Machine-learning estimates (not simulated directly).

[ML-r²SCAN] hexagonal Mn4InC2Se (space group P-6m2): Young's modulus of elasticity = 185 GPa
[ML-r²SCAN] orthorhombic Zr12Si17Bi7 (space group Amm2): Young's modulus of elasticity = 151 GPa
[ML-r²SCAN] hexagonal Cs10Mo6Se15 (space group P-62c): Young's modulus of elasticity = 17.2 GPa
[ML-r²SCAN] orthorhombic Nd2In3Ge3 (space group Pmmm): Young's modulus of elasticity = 77 GPa